Read every value below as a machine-learned estimate of what the stated method would give, not as a calculation or measurement. Some random noise has been added.

System: the Cu(111)/baddeleyite-structured HfO2(111) stack with Al at a dose of 6.2e14 cm^-2 between the layers (remark: this method failed a lab check: a work of adhesion's change between two substrates); functional: estimated r2SCAN+rVV10; relaxed work of separation (impurity left on the energetically preferred surface): 1.15 J/m^2.
Based on estimated r²SCAN, the best-site segregation energy for Be on a host lattice site at the interface of Si(001) with an overlayer of Ag3Sn (remark: an idealized interface) is estimated at -1.2 eV.
Applied to Cd(0001) bonded to V-terminated SrVO3(001) with C at 4.8 atoms per nm² in between (remark: not checked against measurements), estimated r²SCAN gives the relaxed work of separation (impurity left on the energetically preferred surface) as 0.2 J/m^2.
Density functional theory with estimated r²SCAN puts the interface segregation energy (lowest-energy interface site minus semiconductor bulk site) for an interstitial Li atom placed at the La-on-SiGe(001) interface (remark: an idealized interface) at -0.7 eV.
Property: association energy (> 0 is attractive) for neutral pair from neutral constituents; system: a Zr–P defect pair (Zr_i–P_S) in tungstenite (WS2) (P6_3/mmc); estimated HSE value: 2.09 eV.
Property: relaxed work of separation (impurity left on the energetically preferred surface); system: Al(111) bonded to ε-TaN-structured TaN(11-20) with 0.39 ML of F in between (remark: this method has passed no lab check, and failed one on pairs that react); estimated r2SCAN+rVV10 value: about 1.8 J/m^2.
The estimated HSE prediction for the E_bind for neutral pair from neutral constituents (positive = bound) of a Mn–Al defect pair (Mn(Ti)–Al(i)) in anatase TiO2 is 3.60 eV.
The estimated r²SCAN data give the segregation energy (dopant energy at the best interface site minus that inside the semiconductor) for interstitial N at an interface site in the ErSi (CrB type)/Si(110) stack (remark: an idealized interface) as -3.3 eV.
Estimated segregation energy (negative when the best interface site is more stable than a site inside the semiconductor) for S occupying one Si site at the junction of Ru and Si(110) (remark: an idealized interface) (estimated r²SCAN): -2.12 eV.
Estimated HSE Eb for neutral defects (positive if bound) for the complex formed by interstitial Fe and Zr-site W in monoclinic HfZrO4 (Pc, #7, an ordered alloy): 3.66 eV.
With exchange and correlation described by estimated HSE, the binding energy of the complex (energy released on pairing) for neutral defects for a complex of interstitial Co and substitutional Mn in cubic diamond (C) is about 5.1 eV.
Applied to a pair made of the Zn interstitial and a C substitutional on N in h-boron nitride (P63/mmc, #194), estimated HSE gives the binding energy (positive if they attract) (between neutral defects) as about 5.11 eV.
The estimated HSE binding energy (neutral defects, positive = bound) for a substitutional scandium impurity at the lanthanum site neighboring an interstitial titanium atom in rhombohedral AlLaO$_{3}$ (R$\bar{3}$c) is about 3.3 eV.
For the neutral-interstitial binding energy for a vacancy with four As on neighbouring lattice sites in germanium with Mo at an interstitial site attached, the estimated HSE value is 1.72 eV.
In the estimated r²SCAN description of the Ni(111)/Hf-terminated SrHfO3(010) interface with C at a dose of 1.2e15 cm^-2 (remark: not checked against measurements), the work of separation after relaxation is 0.8 J/m^2.
For the film-substrate work of separation (including relaxation, with the impurity remaining on the surface where it is more stable) of the Ir(111)/Ta2O5(111) stack with Cl at 0.25 monolayer coverage between the layers (remark: this method failed a lab check: a work of adhesion's change between two substrates), estimated r2SCAN+rVV10 yields 0.4 J/m^2.
In the case of a single P atom replacing Si at the interface of ScCo (relaxed from COD 1523971) on Si(110) (remark: an idealized interface), the solute segregation energy (energy with the dopant at its preferred interface site less that with it in the semiconductor) from estimated r²SCAN is about -2.0 eV.
